Estimates only: a machine-learned model predicted what each named method would give, and no value below is a calculation or measurement. Some random noise has been added.

The estimated r²SCAN prediction for the best-site segregation energy of one F atom in an interstitial position at the buried interface of HfGe-covered Ge(110) (remark: an idealized interface) is about -1.38 eV.
Turning to vanadium at an interstitial site at the plane of contact between PtSi and Ge(111) (remark: an idealized interface), the estimated r²SCAN interface segregation energy amounts to -1.9 eV.
Result for Ag at an interstitial site at the buried interface of a-Ta0.7La0.3O2.2-covered Si(100) (remark: an idealized interface; a learned potential made the glass), estimated r²SCAN level, bulk-to-interface transfer energy (dopant energy at the best interface site minus that in the semiconductor): about -1.0 eV.
Here the dopant segregation energy (positive if the dopant prefers the semiconductor interior to every interface site) for a single Pd interstitial located at the Si(111)/Pt2Si boundary (remark: an idealized interface) is given by estimated r²SCAN as -1.29 eV.
The estimated r²SCAN segregation energy per dopant atom for Be on a host lattice site at the Si3Ge(001) face beneath a layer of a-Al0.5Ca0.5O0.91N0.23 (remark: an idealized interface; a learned potential made the glass) is -0.87 eV.
Question: For Be on a host lattice site at the interface of Si(110) with an overlayer of Ga (remark: an idealized interface), what is the segregation energy (minimum dopant energy over interface sites minus its energy within the semiconductor) in estimated r²SCAN? Answer: -0.75 eV.
This section concerns the Au (fcc)/Si(110) heterointerface hosting a single Mo interstitial (remark: an idealized interface), whose interface segregation energy in estimated r²SCAN is -1.7 eV.
Using estimated r²SCAN, we find that the interface segregation energy for an interface between Ti5Ge3 and SiGe(110) containing a single Na interstitial (remark: an idealized interface) is -0.66 eV.
Note on Bi on the Si sublattice placed at the NiSi-on-SiGe(110) interface (remark: an idealized interface): dopant segregation energy (positive if the dopant prefers the semiconductor interior to every interface site) with estimated r²SCAN is -0.6 eV.
The entry for the Sn_Si substitutional defect at the Si(100) face beneath a layer of TaB2 (AlB2 type) (remark: an idealized interface) records the estimated r²SCAN segregation energy (energy change on moving the dopant from inside the semiconductor to its most stable interface site) as about 0.0 eV.
For the minimum segregation energy (interface minus semiconductor interior, at the most favourable site) of substitutional B on the Ge site at the plane of contact between Zn and Ge(100) (remark: an idealized interface), estimated r²SCAN yields about -0.2 eV.
We consider an interface between W and Si(110) containing a single Co interstitial (remark: an idealized interface), for which the estimated r²SCAN interfacial segregation energy is -1.9 eV.
As for Pt at an interstitial site sitting between the a-B0.9Hf0.1O1.55 film and the Si(100) surface (remark: an idealized interface; a learned potential made the glass), the segregation energy (final minus initial energy as the dopant leaves the semiconductor interior for the best interface site) with estimated r²SCAN comes out at about -0.79 eV.
If you need the interface segregation energy for C at a site normally held by Si at the plane of contact between Os and Si(110) (remark: an idealized interface), estimated r²SCAN gives -0.6 eV.
In estimated r²SCAN, the interface segregation energy (referenced to the dopant inside the semiconductor, negative if the best interface site attracts it) associated with one Zr atom in an interstitial position at the Hf3Ge2/Ge(110) interface (remark: an idealized interface) is -3.1 eV.
Within estimated r²SCAN, the segregation energy (minimum dopant energy over interface sites minus its energy within the semiconductor) for interstitial Pd located at the Si(110)/Sn boundary (remark: an idealized interface) comes to -1.8 eV.
For Re (hcp) on Ge(100) with C occupying one Ge site at the interface (remark: an idealized interface), estimated r²SCAN gives the segregation energy per dopant atom as about -1.8 eV.
For a system consisting of an extra Al atom between lattice sites at the interface of SiGe(100) with an overlayer of a-SrO (remark: an idealized interface; a learned potential made the glass), the estimated r²SCAN interfacial segregation energy (energy at the preferred interface site, taking the semiconductor interior as zero) is -3.5 eV.
